# Learned estimates of DFT results for known or invented materials (not calculations)

When a (0 1 -2)-oriented Re4BeS8Br4N surface (space group #1) is calculated with ML-r2SCAN+rVV10, the surface energy γ is 0.30 J/m².